Estimated by a model fitted to DFT

P63/mmc Tl (10-10) on Cmcm Pd3S (001) by estimated r2SCAN+rVV10 => work of separation (WoS) 2.12 J/m2
I4/mcm Mo5Si3 (101) on Cmcm Fe3Al2Si4 (010) by estimated r2SCAN+rVV10 => work of separation (WoS) 3.75 J/m2
P-31c Ti6O (0001) on P63/mmc Co (0001) by estimated r2SCAN+rVV10 => work of separation (WoS) 5.2 J/m2
R-3 Mo3Te4(10-11) on Pm-3m HoHg(110) by estimated r2SCAN+rVV10 => work of separation (WoS) 1.72 J/m2
P42/mnm Bi2MgO6 (100) on Fm-3m Tl2PtCl6 (100) by estimated r2SCAN+rVV10 => work of separation (WoS) 0.31 J/m2
P63/mmc Tb(10-10) on Pm-3m VTc(100) by estimated r2SCAN+rVV10 => work of separation (WoS) 4.09 J/m2
Pnma Ir2Si (010) on Pm-3m ScRh3 (100) by estimated r2SCAN+rVV10 => work of separation (WoS) 4.54 J/m2
Cmc21 Rb2Se3 (110) on I4/mmm Ca4As2O (101) by estimated r2SCAN+rVV10 => work of separation (WoS) 0.76 J/m2
P21/m MoTe2 (001) on R-3m NaInSe2 (01-12) by estimated r2SCAN+rVV10 (remark: this method failed a lab check: work of separation) => work of separation (WoS) 0.2 J/m2
C2/m Ga4GeO8 (001) on I4/mmm Ba2ZnN2 (001) by estimated r2SCAN+rVV10 => work of separation (WoS) 1.09 J/m2
ReO3 (110)/Ir (111) interface by estimated r2SCAN+rVV10 (remark: this method has passed no lab check, and failed one on pairs that react) => interfacial cleavage energy 0.91 J/m2
P63/mmc C (0001) on P4/mmm NbIr (101) by estimated r2SCAN+rVV10 => work of separation (WoS) 0.76 J/m2
R-3m Sb (0001) on R-3c CaCO3 (0001) by estimated r2SCAN+rVV10 (remark: this method failed a lab check: work of separation) => work of separation (WoS) 0.23 J/m2
P4/mmm TiAlN2 (001) [rock salt (100)] on Cmcm HfTe5 (010) by estimated r2SCAN+rVV10 => work of separation (WoS) 0.97 J/m2
Fm-3m Ag(100) on P6/mmm TiB2(10-11) by estimated r2SCAN+rVV10 => work of separation (WoS) 2.29 J/m2
rutile-type SiO2 (100)/Cu (111) interface by estimated r2SCAN+rVV10 (remark: this method failed a lab check: a work of adhesion's change between two substrates) => interfacial cleavage energy 0.41 J/m2